Estimated by a model fitted to DFT

HfZrO4 in Pc, vacancy left by a missing O atom in the first coordination shell of Al occupying one Zr site, an ordered alloy by ML-HSE06 (remark: shallow levels aren't counted) -> distance of the 0/-1 level below the conduction band 1.21 eV
α-quartz SiO2 in P3221, substitutional Zr on the Si sublattice beside Ba in place of one Si atom by ML-estimated HSE06 (remark: shallow levels aren't counted) -> +2/+1 thermodynamic level below the CBM 7.26 eV
monoclinic HfO2 in P21/c, phosphorus on the oxygen site paired with silicon in place of one hafnium atom by ML-predicted HSE06 (remark: shallow levels aren't counted) -> charge transition level (+5/+3) below the conduction band minimum 3.79 eV
silicon, complex of a missing Si atom and a Cr atom at an interstitial site by ML-HSE06 (remark: shallow levels aren't counted) -> E_C − ε(+1/0) 0.87 eV
3C-GaP, Mg occupying one Ga site as a nearest neighbour of Na substituting for Ga by ML-estimated HSE06 (remark: shallow levels aren't counted) -> charge transition level (-1/-2) below the conduction band minimum 1.65 eV
rutile GeO2, Sc in place of one Ge atom beside F substituting for O by ML-estimated HSE06 (remark: shallow levels aren't counted) -> +1/0 thermodynamic level below the CBM 3.52 eV
hexagonal GaN, In on Ga's site next to interstitial Cu by ML-predicted HSE06 (remark: shallow levels aren't counted) -> CBM-referenced depth of ε(+2/+1) 2.61 eV
crystalline InGaZnO4, with Ga and Zn ordered in rows, La on Ga's site next to La on Ga's site by surrogate HSE06 (remark: shallow levels aren't counted) -> charge transition level (+2/+1) below the conduction band minimum 2.85 eV
bixbyite In2O3, Al on In's site next to Cu on In's site by ML-HSE06 (remark: shallow levels aren't counted) -> transition level below conduction band (0/-1) 1.24 eV
4H-SiC, complex of F at a C site and Zn substituting for C by surrogate HSE06 (remark: shallow levels aren't counted) -> depth of the +2/+1 level below the CBM 2.69 eV
bixbyite Sc2O3, nearest-neighbor pair of substitutional titanium on the scandium sublattice and substitutional fluorine on the oxygen sublattice by estimated HSE06 (remark: shallow levels aren't counted) -> E_C − ε(+1/0) 1.21 eV
wurtzite ZnO, nearest-neighbor pair of tellurium at an oxygen site and gallium substituting for oxygen by ML-HSE06 (remark: shallow levels aren't counted) -> energy of the +3/+1 transition below the conduction band bottom 1.55 eV
cuprite (Cu2O), Nb-on-Cu substitution directly beside Ca at a site normally held by Cu by ML-HSE06 (remark: shallow levels aren't counted) -> CBM-referenced depth of ε(+2/+1) 1.11 eV
C in Fd-3m, In_C substitution paired with Sn in place of one C atom by ML-estimated HSE06 (remark: shallow levels aren't counted) -> transition level below conduction band (+2/+1) 5.27 eV
zinc-blende InP, nearest-neighbor pair of a chromium atom at an interstitial site and substitutional titanium on the indium sublattice by ML-HSE06 (remark: shallow levels aren't counted) -> transition level below conduction band (+2/+1) 0.93 eV
zinc-blende ZnSe in F-43m, substitutional In on the Zn sublattice next to a V_Zn vacancy by ML-estimated HSE06 (remark: shallow levels aren't counted) -> CBM-referenced depth of ε(0/-1) 2.03 eV
germanium, As_Ge-Cl_i complex by ML-HSE06 (remark: shallow levels aren't counted) -> +2/+1 transition level relative to the CBM (downward) 0.47 eV
rutile SnO2, Be_Sn-K_i complex by surrogate HSE06 (remark: shallow levels aren't counted) -> CBM-referenced depth of ε(0/-1) 1.79 eV
beta-Ga2O3 in C2/m, C on O's site next to Sc on Ga's site by ML-predicted HSE06 (remark: shallow levels aren't counted) -> charge transition level (+1/0) below the conduction band minimum 1.66 eV
zinc-blende GaAs, Cu_Ga substitutional defect next to the Re-on-Ga substitution by ML-predicted HSE06 (remark: shallow levels aren't counted) -> +1/0 thermodynamic level below the CBM 1.29 eV